1. AgNbO3–KTaxNb1−xO3 (x = 0.5) heterointerface on KTaO3(001): an ML model of a dielectric-dependent hybrid + spin-orbit coupling (remark: this method failed a lab check) VBO (AgNbO3 − KTa0.5Nb0.5O3) 0.8 eV
2. SrTixGe1−xO3 (x = 0.75)–CaxPb1−xTiO3 (x = 0.5) heterointerface on SrTiO3(001): an ML model of a dielectric-dependent hybrid + spin-orbit coupling (remark: this method failed a lab check) VBO (SrTi0.75Ge0.25O3 − Ca0.5Pb0.5TiO3) -1.3 eV
3. LaScO3–BaxSr1−xTiO3 (x = 0.5) heterointerface on SrTiO3(001): an ML model of a dielectric-dependent hybrid + spin-orbit coupling (remark: this method failed a lab check) VBO (LaScO3 − Ba0.5Sr0.5TiO3) -0.2 eV
4. BaxSr1−xHfO3 (x = 0.5)–PbTiO3 heterointerface on Y0.5Bi0.5Sc0.25Lu0.75O3(001): an ML model of a dielectric-dependent hybrid + spin-orbit coupling (remark: this method failed a lab check) VBO (Ba0.5Sr0.5HfO3 − PbTiO3) -1.5 eV